Surrogate-model predictions

Crystal & Symmetry & System & Theory & Result \\
\hline
4H-silicon carbide & - & In_Si–Liᵢ center & ML-predicted HSE06 & association energy for neutral defects (positive if bound) 3.56 eV \\
β-gallium(III) oxide & C2/m, No. 12 & Ca_Ga–Y_Ga center & surrogate HSE06 & association energy for (Ca_Ga-Y_Ga)⁻ from Ca_Ga⁻ + Y_Ga⁰ (positive if bound) 0.01 eV \\
c-silicon & - & Naᵢ–Naᵢ center & estimated HSE06 & association energy for neutral defects (positive if bound) -0.03 eV \\
α-germanium & - & Zn_Ge–Feᵢ center & ML-estimated HSE06 & association energy for (Zn_Ge-Feᵢ)⁰ from Zn_Ge²⁻ + Feᵢ⁺ + h⁺ (positive if bound) 1.03 eV \\
beta-silicon nitride & - & Hf_Si–Cᵢ center & surrogate HSE06 & association energy for (Hf_Si-Cᵢ)⁺ from Hf_Si⁰ + Cᵢ⁺ (positive if bound) 0.58 eV \\
corundum (aluminum oxide) & - & Cl_O–Fe_Al center & ML-HSE06 & association energy for (Cl_O-Fe_Al)⁰ from Cl_O⁺ + Fe_Al⁻ (positive if bound) 1.04 eV \\
Si2N2O & Cmc21 & Be on Si's site next to Li on Si's site & ML-HSE06 & association energy for (Be_Si-Li_Si)⁰ from Be_Si⁰ + Li_Si⁰ (positive if bound) 1.96 eV \\
α-quartz silicon dioxide & - & Fᵢ–Oᵢ center & ML-estimated HSE06 & association energy for neutral defects (positive if bound) 1.91 eV \\